Machine-learning estimates for possibly hypothetical materials (not first-principles results)

When amorphous Co82Ti12P6 is calculated with ML-DFT (r2SCAN) (remark: a learned potential made the glass; the modulus is about 15% above a fully relaxed glass's), the Young's modulus is 156 GPa.
We ran ML-r2SCAN+rVV10 on amorphous In43Sn36W21 oxide (remark: a learned potential made the glass) and found that its Young's modulus is 98 GPa.
We ran ML-DFT (r2SCAN) on amorphous Fe38Ta27Ni19Nb16 (remark: a learned potential made the glass; the modulus is about 15% above a fully relaxed glass's) and found that its Young's modulus is 137 GPa.
We ran ML-r2SCAN+rVV10 on amorphous Y7Te83H10 (ρ = 2.151 g/cm³) (remark: a learned potential made the glass) and found that its Young's modulus is 25.1 GPa.
We ran ML-r2SCAN+rVV10 on Ta2O5-Bi2O3-TiO2 glass (molar ratio 40.3:21:38.7) (remark: a learned potential made the glass) and found that its Young's modulus is 83 GPa.
When amorphous Sb48Al18Te34 is calculated with ML-r2SCAN+rVV10 (remark: a learned potential made the glass), the Young's modulus is 30.9 GPa.
We ran ML-r2SCAN+rVV10 on amorphous Si4C91N5 (at.%, ρ = 3.354 g/cm³) (remark: a learned potential made the glass) and found that its Young's modulus is 701 GPa.
When amorphous Al0.59Si0.29Hf0.12O1.177N0.352 is calculated with ML-r2SCAN+rVV10 (remark: a learned potential made the glass), the Young's modulus is 153 GPa.